A machine-learned model estimated all of the following values to approximate the stated functional; they are not calculations or measurements. Some random noise has been added.

If you need the defect-pair binding energy for one Zn atom in an interstitial position in the first coordination shell of one Zr atom in an interstitial position in zinc-blende InP (remark: all defects neutral), ML-estimated HSE06 gives about 0.4 eV.
For the neutral-pair binding energy (positive when the pair is more stable than its separate neutral parts) of ZrSiO4 (I41/amd) with S at an interstitial site sitting right next to Li at a site normally held by Zr, ML-estimated HSE06 yields 6.30 eV.
Modelling Sb on the O sublattice as a nearest neighbour of Bi substituting for O in monoclinic ZrO2 (remark: all defects neutral) with ML-estimated HSE06, one finds that the defect-defect binding energy is about 1.27 eV.
With the ML-estimated HSE06 functional, the neutral complex binding energy for a single Ti interstitial and substitutional Ge on neighbouring sites in silicon works out to 0.6 eV.
The ML-estimated HSE06 binding energy (energy released when two neutral defects form a neutral pair) for one Ti atom in an interstitial position paired with the Na_i defect at nearest-neighbour distance in zircon, ZrSiO4 is 0.02 eV.
The table lists the ML-estimated HSE06 neutral-interstitial binding energy for the BiV complex in Si after capturing the Cl_i defect as about 3.2 eV.
The short answer is that the ML-estimated HSE06 association energy (energy released on pairing, with all species neutral) for a pair of adjacent defects in SiC (P63mc) comprising Ru at an interstitial site and Bi at a site normally held by Si is 0.1 eV.
The sequential binding energy (energy with which the preformed neutral cluster holds one further neutral interstitial) obtained with ML-estimated HSE06 for the Zn_i defect added to the Sb2V cluster in Si is 4.5 eV.
ML-estimated HSE06 puts the binding energy (neutral pair relative to its separate neutral parts, positive if bound) for Y on the Ga sublattice adjacent to an interstitial Li atom in GaN at 0.24 eV.
